Values estimated by a neural network for materials that may not exist

With ML-r2SCAN with HSE06's shift, we obtain for a-Sb₃₄Ge₁₆Te₅₀ (remark: a learned potential made the glass; this method failed a lab check) an estimated E_g (Tauc) of 0.50 eV.